Surrogate-model predictions for materials that may not exist.

Re2Nb (space group P6_3/mmc, hexagonal), (10-11) slab / ML-r2SCAN meta-GGA / electron work function: 4.21 eV
LaMg3AlCu2Ni2 (space group C2/c), (111) surface / ML-r2SCAN meta-GGA / electron work function: 3.33 eV
TaAl2Ge (space group I4/mmm), (116) surface / ML-DFT-LDA / electron work function: 4.49 eV
Zn11AuCa (space group P2, monoclinic), (010) slab / ML-r2SCAN meta-GGA / electron work function: 4.10 eV
Sc5La6Se (space group C2/m, monoclinic), (131) slab / ML-r²SCAN+rVV10 / electron work function: 3.17 eV
Hf3Cu4Pt (space group R3m), (11-20) surface / ML-r2SCAN meta-GGA / electron work function: 4.16 eV
NbBiO3 (space group P2_1, monoclinic), (102) slab / ML-r²SCAN+rVV10 / electron work function: 3.97 eV
Pu2La7Br6 (space group Fm-3m, cubic), (111) slab / ML-r2SCAN meta-GGA / electron work function: 2.78 eV